Estimated by a model fitted to DFT

baddeleyite-type HfO2, complex of Y in place of one Hf atom and an extra, interstitial Mn atom | ML-estimated HSE06 | binding energy (positive if they attract) (Fermi level at the conduction band's bottom): -0.06 eV
4H-SiC [P63mc], nearest-neighbour configuration of O on the C sublattice and Zn at a site normally held by Si | ML-HSE06 | reaction energy gain for O_C(+2) + Zn_Si(-2) → O_C–Zn_Si(0): 3.33 eV
α-Al2O3 [R-3c], nearest-neighbour pair of La occupying one Al site and the Be_Al substitutional defect | ML-HSE06 (remark: shallow levels aren't counted) | E(+1/0) − E_VBM: 1.2 eV
monoclinic ZrO2, Be(Zr) diffusing via V(Zr) in charge state -6 | ML-estimated r2SCAN | migration energy: 1.81 eV
wurtzite GaN, nearest-neighbor pair of Si substituting for Ga and a Mo_Ga substitution | ML-predicted HSE06 | complex binding energy, Mo_Ga(+3) + Si_Ga(+1) → Mo_Ga–Si_Ga(+4): -1.44 eV
crystalline InGaZnO4, with Ga and Zn ordered in rows, Se on O's site next to a vacancy of O | ML-predicted HSE06 | energy lowering upon pairing, Se_O(0) + v_O(0) → Se_O–v_O(0): 0.44 eV
wurtzite AlN [P63mc], nearest-neighbour configuration of Na at a site normally held by Al and Cd occupying one Al site | ML-HSE06 (remark: shallow levels aren't counted) | +1/0 charge-state transition energy above the VBM: 0.39 eV
diamond cubic Si, first-neighbour pair formed by a single Ga atom replacing Si and one Se atom in place of a host Si atom | ML-HSE06 (remark: shallow levels aren't counted) | energy of the +1/0 transition above the valence band top: 0.97 eV